Estimated by a model fitted to DFT

estimated hybrid DFT (HSE06) predicts that Hf_Ge–Be_Ge in hexagonal GeO2 (remark: shallow levels aren't counted) has a trap level E_t − E_v (-/2-) of 3.05 eV.
ML-predicted hybrid DFT (HSE06) predicts that Te_C–Pd_Si in 4H-CSi (remark: shallow levels aren't counted) has a trap depth E_c − E_t (+/0) of 1.79 eV.
surrogate hybrid DFT (HSE06) gives S_Si–O_Si in Si (remark: shallow levels aren't counted) a trap level E_t − E_v (2+/+) of 0.44 eV.
surrogate hybrid DFT (HSE06) gives Li_i–Y_Al in corundum (Al2O3) a binding energy E_b for Fermi energy at the conduction band edge (positive if bound) of 0.96 eV.